- cubic AlAs(110)/orthorhombic InGaN<sub>2</sub>(010) [wurtzite (10-10)] heterostructure: ML-r2SCAN+rVV10 with HSE06 band edges VBM of AlAs relative to InGaN<sub>2</sub> 0.76 eV
- SrHfO<sub>3</sub>/BaSn<sub>x</sub>Ge<sub>1−x</sub>O<sub>3</sub> (x = 0.25) heterojunction grown on LSAT(001): an ML model of a dielectric-dependent hybrid + spin-orbit coupling (remark: this method failed a lab check) CBM of BaSn<sub>0.25</sub>Ge<sub>0.75</sub>O<sub>3</sub> relative to SrHfO<sub>3</sub> -3.99 eV
- Cs<sub>2</sub>YMoN<sub>9</sub> (P1), at 300 K: ML-DFT-r2SCAN isotope-pure lattice thermal conductivity (LTC) 0.77 W m⁻¹ K⁻¹
- ScGa<sub>2</sub>MoO<sub>6</sub>(11-1) surface (C2/c), from the bulk band edges: ML-r2SCAN+U ionization energy 5.76 eV
- CsY3Hf2O9 (R-3m): ML-DFT-r2SCAN formation enthalpy -3.61 eV atom⁻¹
- Ra<sub>2</sub>Gd(CO<sub>3</sub>)<sub>2</sub>F<sub>3</sub> (P2<sub>1</sub>/m), at 300 K: ML-DFT-r2SCAN isotope-pure lattice thermal conductivity (LTC) 1.29 W m⁻¹ K⁻¹
- Zn2AgSi4 (R-3m): ML-DFT-r2SCAN resistivity ρ at 300 K 17.5 micro-ohm cm
- stack with a mixed oxide of thorium (75%) and zirconium (25%) between amorphous SiO<sub>2</sub> and amorphous HfO<sub>2</sub>: ML-DFT-r2SCAN (remark: a learned potential made the glass; this method failed a lab check; the HfO2 is largely crystalline) threshold-voltage change (ΔV<sub>TH</sub>) -0.334 V